Machine-learning estimates for materials that may not exist.

When PtAgCuTa9O10 [C2/m] is calculated with ML-r2SCAN, the bulk modulus B is 227 GPa.
When HfNa2TeO6 [P-31c] is calculated with ML-r2SCAN, the electronic contribution to the dielectric constant is 3.1.
When La2Pd4AgSi3 (lanthanum palladium silver silicide) [P-4m2] is calculated with ML-r2SCAN, the bulk modulus B is 120 GPa.
When the interface of β-Al0.25In0.25Ga1.5O3 with β-Al0.5Ga1.5O3, strained to β-AlGaO3 (010) is calculated with an ML model of a dielectric-dependent hybrid with spin–orbit coupling (remark: this method failed a lab check), the conduction band offset Ec(β-Al0.5Ga1.5O3) − Ec(β-Al0.25In0.25Ga1.5O3) is 0.6 eV.
We ran ML-r2SCAN on the CdSe(10-10)–CrB interface and found that its specific interface energy γi is 2.2 J/m².
When C9H6EuI3O7 [P-1] is calculated with ML-r2SCAN+rVV10, the conduction-band effective mass is 17 m_0.
We ran ML-r2SCAN+rVV10 on Mg4Cd2AgBiSe8 [Ama2] and found that its hole effective mass mp* is 1.0 m_0.
When Lu4La2Li3Na3O12 [I4/mmm] is calculated with ML-r2SCAN+rVV10, the predicted band gap is 3.4 eV.
When Hf on Sc's site in Sc2S3 [C2/m] is calculated with ML-HSE06 (remark: further charges may be stable), the ε(1+/0) − Ev is 1.9 eV.
We ran ML-HSE06 on BaSrGe2N4 [I-4] and found that its electronic contribution to the dielectric constant is 5.2.
When Ti8InBC2Se10 [P3m1] is calculated with ML-r2SCAN, the bare plasma frequency ωpl is 2.0 eV.
We ran ML-r2SCAN on the GaN(0001)–Zr2Ni interface and found that its specific interface energy γi is -1.9 J/m².
We ran ML-r2SCAN on intermetallic MoHg2(010) surface [Cmcm] and found that its work function is 4.2 eV.
We ran ML-r2SCAN with hybrid band edges on amorphous AlN deposited on 1L-MoSe2 (remark: a learned potential made the glass; this method failed a lab check) and found that its electron tunneling barrier is 1.2 eV.
We ran ML-r2SCAN on the c-BN(001)–Au2Pb interface and found that its specific interface energy γi is 4.9 J/m².
We ran ML-r2SCAN on a dilute W solute in Zr [P63/mmc] and found that its E_sol relative to the pure solute element is 1.4 eV.
We ran ML-HSEsol on Ir2Si3Te3 [R-3] (remark: without LO-TO splitting) and found that its top zone-centre optical mode is 437 cm^-1.
We ran ML-r2SCAN on a neutral P vacancy (V_P) in Ga3CuP2S2 [P-4m2] (in the phosphorus-rich limit) and found that its energy of formation is 3.6 eV.
We ran ML-r2SCAN on Ca3Ho3Co4Sn6Pt2 [P3m1] and found that its bare plasma frequency ωpl is 2.1 eV.
When C12H12Cu2O4S4 [P21/c] is calculated with ML-HSE06, the predicted band gap is 2.7 eV.
We ran ML-r2SCAN+rVV10 on LaAsTe(001) (Pnma) deposited on TiC(100) (Fm-3m) (remark: this method failed a lab check) and found that its interfacial work of separation is 1.0 J/m².
When ZnLu3As3Te [I-43m] is calculated with ML-r2SCAN, the bulk modulus B is 72 GPa.
We ran ML-r2SCAN+rVV10 on KCaVS4 (potassium calcium vanadium sulfide) [P2_12_12_1] and found that its bulk modulus B is 28 GPa.
When La3AuN (lanthanum gold nitride) [Ima2] is calculated with ML-r2SCAN, the orientation-averaged linear expansion coefficient α(300 K) is 9 10⁻⁶/K.
When MoK2O2Cl4 [Cm] is calculated with ML-DD-r2SCANH with spin-orbit coupling, the predicted band gap is 5.1 eV.
We ran ML-r2SCAN+rVV10 on non-crystalline In2O3–SiO2–SnO2 (55 mol% In2O3, 27.9 mol% SiO2, 17.1 mol% SnO2) (remark: a learned potential made the glass) and found that its mass per unit volume is 6.1 g/cm³.
We ran ML-PBEsol on Sr27O26Te [Fm-3m] and found that its bulk modulus B is 83 GPa.
When intermetallic Zr5Al3(114) surface [I4/mcm] is calculated with ML-r2SCAN, the surface energy γ is 1.8 J/m².
We ran ML-r2SCAN+rVV10 with HSE06 band edges on a film of Pd(001) on Al-terminated LiAlO2(101) (γ-LiAlO2 type) and found that its n-type barrier height is 3.7 eV.
We ran ML-r2SCAN on a neutral Sc vacancy (V_Sc) in intermetallic ScPt5Ga2 [I4/mmm] (in the scandium-rich limit) and found that its energy of formation is 4.3 eV.
When Ni on Ga's site in GaZr3N5 [P63/mmc] is calculated with ML-HSE06 (remark: further charges may be stable), the ε(1+/0) − Ev is 0.1 eV.
When MgPd3O6 (magnesium palladium oxide) [Cmmm] is calculated with ML-r2SCAN, the bulk modulus B is 196 GPa.